Rough figures, taken from calculations and perturbed at random

| Compound | Space group | Case | Theory | Remark | Result |
|---|---|---|---|---|---|
| wurtzite GaN | P63mc | complex of Al at a Ga site and a C atom occupying a Ga site | approximate HSE06 | at or just beyond a band edge in HSE06 | +1/0 thermodynamic level below the CBM -0.63 eV |
| HfZrO4 | Pc | substitutional Si on the Hf site with substitutional La on the Hf site as its nearest neighbour, an ordered alloy | approximate HSE06 | the host may rearrange around La_Hf–Si_Hf(+1); the host may rearrange around La_Hf–Si_Hf(+2) | ε(+2/+1) measured down from the conduction band edge 5.36 eV |
| alpha-Al2O3 | R-3c | interstitial O | approximate HSE06 | - | energy of the +1/0 transition below the conduction band bottom 6.29 eV |
| monoclinic ZrO2 | - | Ga on Zr's site next to a vacancy of O | approximate HSE06 | - | transition level below conduction band (-2/-3) -0.05 eV |